Machine-learning estimates, not calculations

Crystal  Space group  System  Method  Remark  Result
m-hafnium dioxide  -  substitutional Ba impurity at the Hf site neighboring a substitutional Se impurity at the O site  estimated HSE06  shallow levels aren't counted  transition level above valence band (+4/+2) 1.37 eV
monoclinic ZrO2  P21/c  Hf on Zr's site next to interstitial Fe  ML-estimated HSE06  shallow levels aren't counted  transition level above valence band (-1/-2) 5.09 eV
4H-silicon carbide  P63mc  substitutional N impurity at the Si site neighboring a substitutional Nb impurity at the C site  estimated HSE06  shallow levels aren't counted  transition level above valence band (+2/+1) 1.15 eV
quartz (silicon dioxide)  P3221  substitutional Al impurity at the Si site neighboring N at an interstitial site  ML-estimated HSE06  shallow levels aren't counted  transition level above valence band (+2/+1) 0.38 eV
theta-aluminium oxide  -  substitutional Hf impurity at the Al site neighboring a substitutional Sc impurity at the Al site  ML-HSE06  shallow levels aren't counted  transition level above valence band (0/-1) 5.55 eV